amorphous Si50Hf50 oxide | ML-r2SCAN+rVV10 (remark: a learned potential made the glass) | Young's modulus: 90 GPa
amorphous Hf0.72La0.17W0.11O2.02 | ML-r2SCAN+rVV10 (remark: a learned potential made the glass) | Young's modulus: 114 GPa
amorphous Si53Al34Zr13 oxide | ML-r2SCAN+rVV10 (remark: a learned potential made the glass) | Young's modulus: 86 GPa
amorphous Ti0.93H0.07 (mass density 2.406 g cm⁻³) | ML-r2SCAN+rVV10 (remark: a learned potential made the glass) | Young's modulus: 103 GPa
amorphous Au64Sn36 oxide | ML-r2SCAN+rVV10 (remark: a learned potential made the glass) | Young's modulus: 73 GPa
amorphous Nb0.52La0.38Zr0.1O2.07 | ML-r2SCAN+rVV10 (remark: a learned potential made the glass) | Young's modulus: 81 GPa
amorphous Fe0.5Ir0.23Y0.14P0.13 | ML-DFT-r2SCAN (remark: a learned potential made the glass; the modulus is about 15% above a fully relaxed glass's) | Young's modulus: 114 GPa
amorphous Si0.56Al0.22Sr0.22O1.67 | ML-r2SCAN+rVV10 (remark: a learned potential made the glass) | Young's modulus: 69 GPa
amorphous Ni0.53W0.47 | ML-DFT-r2SCAN (remark: a learned potential made the glass; the modulus is about 15% above a fully relaxed glass's) | Young's modulus: 185 GPa
amorphous Hf0.45Al0.27W0.28O2.15 | ML-r2SCAN+rVV10 (remark: a learned potential made the glass) | Young's modulus: 93 GPa
amorphous Nb0.63Si0.19Ti0.18O2.31 | ML-r2SCAN+rVV10 (remark: a learned potential made the glass) | Young's modulus: 70 GPa
amorphous aluminum hafnium oxynitride (Al0.82Hf0.18O1.341N0.166) | ML-r2SCAN+rVV10 (remark: a learned potential made the glass) | Young's modulus: 166 GPa
amorphous aluminum silicon boron oxynitride (Al0.79Si0.13B0.08O0.883N0.455) | ML-r2SCAN+rVV10 (remark: a learned potential made the glass) | Young's modulus: 175 GPa
amorphous Al0.72Hf0.28 | ML-DFT-r2SCAN (remark: a learned potential made the glass; the modulus is about 15% above a fully relaxed glass's) | Young's modulus: 121 GPa
amorphous Si0.64Zr0.19N0.1O0.07 (mass density 2.283 g cm⁻³) | ML-r2SCAN+rVV10 (remark: a learned potential made the glass) | Young's modulus: 119 GPa
amorphous P0.46N0.43Si0.08Ta0.03 | ML-DFT-r2SCAN (remark: a learned potential made the glass; the modulus is about 15% above a fully relaxed glass's) | Young's modulus: 120 GPa
amorphous Co0.47B0.19Ti0.18W0.16 | ML-DFT-r2SCAN (remark: a learned potential made the glass; the modulus is about 15% above a fully relaxed glass's) | Young's modulus: 190 GPa
amorphous P57Ca43 oxide | ML-r2SCAN+rVV10 (remark: a learned potential made the glass) | Young's modulus: 56 GPa
amorphous Fe69B17Zr14 | ML-DFT-r2SCAN (remark: a learned potential made the glass; the modulus is about 15% above a fully relaxed glass's) | Young's modulus: 144 GPa
amorphous Hf40Bi34Co26 oxynitride with 28% N | ML-r2SCAN+rVV10 (remark: a learned potential made the glass) | Young's modulus: 94 GPa
amorphous boron-carbon-hydrogen (50 at.% B, 28 at.% C and 22 at.% H, mass density 2.594 g cm⁻³) | ML-r2SCAN+rVV10 (remark: a learned potential made the glass) | Young's modulus: 419 GPa
amorphous Hf0.45Si0.33Al0.22O1.89 | ML-r2SCAN+rVV10 (remark: a learned potential made the glass) | Young's modulus: 112 GPa
amorphous P18In9Se64Te9 | ML-r2SCAN+rVV10 (remark: a learned potential made the glass) | Young's modulus: 17.8 GPa
amorphous Ta44Fe31Al16Zr9 | ML-DFT-r2SCAN (remark: a learned potential made the glass; the modulus is about 15% above a fully relaxed glass's) | Young's modulus: 131 GPa